Values estimated by a neural network (not simulated directly):

Calculations on a Ba vacancy in BaCa4Au2O8 (I4/mmm) (in the growth environment that most promotes this defect) with ML-r2SCAN with HSE06 band edges (remark: further charges may be stable) yield a formation energy with the Fermi level at midgap of 1.47 eV.
With ML-r2SCAN+rVV10 with HSE06 band edges, we obtain for S replacing As in GaGeAs (P3m1) (in the growth environment that most promotes this defect) (remark: further charges may be stable) a formation energy with the Fermi level at midgap of 0.85 eV.
With ML-r2SCAN with HSE06 band edges, we obtain for F replacing O in ZnZrO3 (R3c) (in the growth environment that most promotes this defect) (remark: further charges may be stable) a formation energy with the Fermi level at midgap of -0.49 eV.
With ML-r2SCAN with HSE06 band edges, we obtain for Pt replacing Ti in alpha-Bi2Ti4O11 (in the growth environment that most promotes this defect) (remark: further charges may be stable) a formation energy with the Fermi level at midgap of 0.43 eV.
Calculations on Se on O's site in AgVO3·H2O (Pnma) (in the growth that favours it most) with ML-r2SCAN+rVV10 with HSE06 band edges (remark: further charges may be stable) yield a formation energy with the Fermi level at midgap of 2.01 eV.
With an ML model of the study of a defect (r2SCAN, against HSE06's band edges), we obtain for N replacing O in Li3TaO4 (Pmn2_1) (remark: further charges may be stable) a defect formation energy (DFE) with E_F at the center of the band gap, under defect-favoring growth conditions of 1.90 eV.
With ML-r2SCAN with HSE06 band edges, we obtain for Li replacing Ca in K2Ca2Si2PbO9 (P2_1/c) (in the growth environment that most promotes this defect) (remark: further charges may be stable) a formation energy with the Fermi level at midgap of 1.10 eV.
Calculations on Na replacing Ca in CaO (P6_3mc) with an ML model of the study of a defect (r2SCAN, against HSE06's band edges) (remark: further charges may be stable) yield a defect formation energy (DFE) with E_F at the center of the band gap, under defect-favoring growth conditions of -0.24 eV.
With ML-r2SCAN+rVV10 with HSE06 band edges, we obtain for Mg replacing In in Cu2InAlTe4 (I-42m) (in the growth environment that most promotes this defect) (remark: further charges may be stable) a formation energy with the Fermi level at midgap of 0.03 eV.
Calculations on Na on Rh's site in LiLa4RhO8 (Cmmm) (in the growth that favours it most) with ML-r2SCAN with HSE06 band edges (remark: further charges may be stable) yield a formation energy with the Fermi level at midgap of -0.31 eV.
Calculations on Al replacing Zr in ZrMo2O8 (C2/m) (in the growth environment that most promotes this defect) with ML-r2SCAN+rVV10 with HSE06 band edges (remark: further charges may be stable) yield a formation energy with the Fermi level at midgap of 0.98 eV.
With ML-r2SCAN with HSE06 band edges, we obtain for I on O's site in B6O (R-3m) (in the growth that favours it most) (remark: further charges may be stable) a formation energy with the Fermi level at midgap of 4.87 eV.